Estimates from a network trained on simulations.

[ML-r²SCAN] Au10PtGa4Ca4 in Ibam, orthorhombic: bulk modulus = 88 GPa
[ML-r²SCAN] Ca2ZrRuO6 in P21/c: bulk modulus = 177 GPa